Predictions of a model fitted to DFT for materials that may not exist (not first-principles results)

When Tl2ThSnTe4 in No. 10 is calculated with ML-r2SCAN + SOC, the coefficient α of the SOC-induced valence-band spin splitting is 0.0000 eV Å.